Estimated by a model fitted to DFT

According to ML-HSE06, a pair made of an O antisite on the Hf site and a Zr dopant on a Hf site in ferroelectric orthorhombic hafnium dioxide (remark: shallow levels aren't counted) has an E(−3/−4) - E_VBM of 4.3 eV.